These calculated values have been blurred a little, so none is exact

[approximate HSE06] cubic BN, 0 state of interstitial Fe atoms, unpaired electrons: 2: rate-limiting migration barrier (in all three dimensions) = 1.43 eV
[approximate HSE06] β-Si3N4, nearest-neighbor pair of O at a N site and C replacing a N atom (remark: C_N–O_N(-2) has rearranged away from the named sites; the host may rearrange around C_N–O_N(-2); the host may rearrange around O_N(-3); some electrons of O_N(-3) may be the host's own): complex binding energy with E_F at the conduction band's bottom = -1.64 eV
[approximate r2SCAN] Ga2O3 [C2/m], Br_i(+1), β-phase: rate-limiting migration barrier (along [0 1 0]) = 0.11 eV
[approximate HSE06] CaF2, Cu_i in the +1 charge state, fluorite-type: rate-limiting migration barrier (in all three dimensions) = 1.3 eV
[approximate HSE06] monoclinic ZrO2, Mg substituting for Zr next to Sr at a Zr site (remark: the host may rearrange around Mg_Zr–Sr_Zr(0); the host may rearrange around Mg_Zr–Sr_Zr(-2)): transition level above valence band (0/-2) = 1.19 eV
[approximate HSE06] 2H-WS2 [P63/mmc], nearest-neighbour configuration of a vacancy on the S sublattice and an empty W lattice site (remark: a lower state of v_S–v_W(-1) may be missing): distance of the 0/-1 level below the conduction band = 0.88 eV
[approximate HSE06] zinc-blende AlAs, vacancy of As next to interstitial H: transition level above valence band (-1/-2) = 1.81 eV
[approximate r2SCAN] HfSiO4 [I41/amd], Sn atom at an interstitial site in charge state +4, zircon-type: activation energy for migration (along [0 0 1]) = 1.46 eV
[approximate r2SCAN] rock-salt MgO, substitutional Cl on the O sublattice diffusing with a O vacancy carrying total charge +1 (remark: At the highest saddle the closed shell isn't the lowest electronic state): rate-limiting migration barrier (in all three dimensions) = 5.14 eV
[approximate HSE06] monoclinic HfO2, Sr_Hf-Sr_Hf complex (remark: the host may rearrange around Sr_Hf–Sr_Hf(-2)): energy of the -2/-4 transition above the valence band top = 2.84 eV
[approximate HSE06] wurtzite GaN, nearest-neighbor pair of a Ga atom at an interstitial site and Fe replacing a Ga atom (remark: Fe_Ga–Ga_i(+3) has rearranged away from the named sites; Fe_Ga–Ga_i(+2) has rearranged away from the named sites): E(+3/+2) − E_VBM = -0.37 eV
[approximate hybrid DFT (HSE06)] 4H-SiC [P63mc], P on C's site next to vanadium (V, which isn't a vacancy) on Si's site (remark: at or just beyond a band edge in HSE06): acceptor level (0/−1) above E_v = 3.18 eV
[approximate HSE06] InGaZnO4 [P2/m], Al on the Ga sublattice in the first coordination shell of O at an interstitial site, an ordered alloy: charge-conserving binding energy for Al_Ga(0) + O_i(+1) + h⁺ → Al_Ga–O_i(+2) = 0.67 eV
[approximate HSE06] silicon, one Bi atom in place of a host Si atom with C at a site normally held by Si as its nearest neighbour: binding energy evaluated at the conduction band's bottom = 0.2 eV
[approximate HSE06] α-Al2O3, one Si atom in place of a host Al atom with substitutional La on the Al site as its nearest neighbour: binding energy (positive if they attract) (between neutral defects) = 0.04 eV
[approximate r2SCAN] bixbyite In2O3, interstitial Sb atoms with charge +5 (remark: In r2SCAN a form with the displaced host atom further from the guest, or the host further rearranged, lies up to 1.4 eV below the lowest compact form): migration enthalpy (in all three dimensions) = 1.9 eV
[approximate HSE06] wurtzite AlN, O-on-N substitution immediately neighbouring a single Al vacancy (remark: v_Al can rearrange into a lower defect): energy released by the reaction O_N(+1) + v_Al(-2) → O_N–v_Al(-1) = 2.57 eV
[approximate r2SCAN] bixbyite Y2O3, mobile interstitial W, q = +6 (remark: In r2SCAN a form with the displaced host atom further from the guest, or the host further rearranged, lies up to 0.9 eV below the lowest compact form): energy barrier for diffusion (excluding formation) (in all three dimensions) = 1.93 eV
[approximate r2SCAN] GaAs [F-43m], Sn interstitial with charge 0, zinc-blende (remark: The lowest form's or the saddle's largest moves, in the smaller cell and then in HSE06, add up to over 0.8 Å, so HSE06's value is less sure): migration barrier (in all three dimensions) = 0.59 eV
[approximate HSE06] CuAu-I ordered InGaAs2 [P-4m2], S at an As site paired with interstitial H, an ordered alloy: binding energy for E_F pinned at the conduction band's bottom = 0.5 eV
[approximate HSE06] Hf0.5Zr0.5O2 in hafnia's polar orthorhombic form, with Hf and Zr in alternate (001) planes, Mg-on-Hf substitution adjacent to Sc occupying one Hf site: binding energy (positive if they attract) (Fermi level at mid-gap) = -0.33 eV
[approximate r2SCAN] Ge [Fd-3m], vacancy-assisted Ga on Ge sites (with V_Ge) [-2], diamond-cubic, unpaired electrons: 1 (remark: The final single points moved r2SCAN's barrier by -0.14 eV, so it depends on the k-points, or on which electronic state a run finds; At the lowest form or the saddle a carrier is only weakly bound, and spreads over much of the supercell; The program warned of excitonic_instability at the lowest form or on the highest hop, so an electronic state may not be the lowest): migration barrier (in all three dimensions) = 0.4 eV
[approximate HSE06] quartz-type GeO2, interstitial H next to interstitial H: energy released by the reaction H_i(+1) + H_i(+1) → H_i–H_i(+2) = -0.76 eV
[approximate HSE06] Si2N2O, Ga_i^+1, orthorhombic: hopping barrier for long-range diffusion (along [0 0 1]) = 0.05 eV